{"formula": "amorphous Al₀.₄₃Y₀.₄₁La₀.₁₆Ox", "xc": "ML-r²SCAN", "remark": "a learned potential made the glass", "static dielectric constant": 16}
{"formula": "Rh-Ni-Sn compound RhNiSn", "sg": "F-43m, #216", "case": "(1 1 1) surface plane", "xc": "an ML model of the study of adsorption in HSE06 (starting from r²SCAN+rVV10's structures)", "adsorption energy of O by HSE06 [eV]": 1.1}
{"formula": "Bi₂K₂NbO₁₂RbV₂", "sg": "C2/c, #15", "xc": "ML-GGA-PBEsol", "bulk modulus [GPa]": 46}
{"formula": "indium oxide In₂O₃", "sg": "P3₁21, #152", "case": "(10-11) surface plane", "xc": "ML-r²SCAN+rVV10", "surface energy [J/m²]": 1.4}
{"formula": "Y-Ni compound Y₅Ni₄", "sg": "C2/m, #12", "xc": "ML-r²SCAN", "bulk modulus [GPa]": 69}
{"formula": "LaAgSn", "sg": "P-62m", "xc": "ML-HSE", "estimated band gap [eV]": 0.0}
{"formula": "gadolinium bismuth lanthanum oxide GdBiLa₂O₆", "sg": "Pm, #6", "xc": "ML-HSE", "estimated band gap [eV]": 3.6}
{"formula": "CoTe2O5", "sg": "Pnma", "case": "(011) surface", "xc": "ML-r²SCAN+rVV10", "surface energy [J/m²]": 0.5}